Rough figures, taken from calculations and perturbed at random

According to approximate HSE06, C on O's site next to a vacancy of O in monoclinic HfO2 has a binding energy (positive if they attract) (C_O(-2) + v_O(+1) → C_O–v_O(-1)) of 0.92 eV. At the approximate HSE06 level, a single Ca atom replacing Ga and the Al-on-Ga substitution side by side in β-Ga2O3 shows an energy lowering upon pairing, Al_Ga(0) + Ca_Ga(+1) → Al_Ga–Ca_Ga(+1) of 0.34 eV. At the approximate HSE06 level, one Be atom in place of a host Al atom adjacent to the C_As substitutional defect in zinc-blende AlAs (remark: Be_Al–C_As(0) may not be converged) shows a binding energy (positive if they attract) (between neutral defects) of -0.71 eV. According to approximate HSE06, Mg on Hf's site next to Y on Hf's site in HfZrO4 (space group Pc) (an ordered alloy) (remark: the host may rearrange around Mg_Hf–Y_Hf(+1); Mg_Hf–Y_Hf can rearrange into a lower defect; the host may rearrange around Mg_Hf(+1); a lower state of Mg_Hf(+1) may be missing; the host may rearrange around Y_Hf(+1)) has a binding energy for E_F pinned at the host's own trapped hole's level of 0.78 eV. At the approximate HSE06 level, Y at a Ca site beside substitutional La on the Ca sublattice in α-CaF2 shows a binding energy of the +2 complex of -0.54 eV. At the approximate HSE06 level, Al on In's site next to Mg on In's site in bixbyite In2O3 (space group Ia-3) (remark: the host may rearrange around Al_In–Mg_In(+2); the host may rearrange around Mg_In(+1)) shows a binding energy (positive if they attract) (Al_In(+1) + Mg_In(+1) → Al_In–Mg_In(+2)) of -0.28 eV. At the approximate HSE06 level, a nearest-neighbor pair of a Be atom occupying a Si site and substitutional Be on the Si sublattice in 4H-SiC (remark: Be_Si–Be_Si(0) may not be converged; Be_Si–Be_Si can rearrange into a lower defect) shows a binding energy evaluated at the valence band's top of 0.61 eV. At the approximate HSE06 level, the nearest-neighbour pair of substitutional C on the S site and the Ti-on-Mo substitution in molybdenite (MoS2) (space group P63/mmc) shows a binding energy (attraction positive) for C_S(0) + Ti_Mo(-1) → C_S–Ti_Mo(-1) of 0.35 eV.